Predictions of a model fitted to DFT for possibly hypothetical materials

ML-r2SCAN run on orthorhombic LaAl₃Ga₄Cu in Cmcm, no. 63 finished: G-modulus = 34.3 GPa
ML-r2SCAN+rVV10 with HSE06 band edges run on hexagonal Pd₂Si (11-21) on zircon-type YVO₄ (100) (remark: this method failed a lab check) finished: Φ_Bn = 0.43 eV
ML-r2SCAN+rVV10 run on orthorhombic BiHf₇Si₇BO₃₂ in Pmm2, no. 25 finished: CBM effective mass = 0.90 m_0
ML-r2SCAN run on Fe/diamond (100) metal-semiconductor junction finished: specific interface energy γ_i = 5.07 J/m2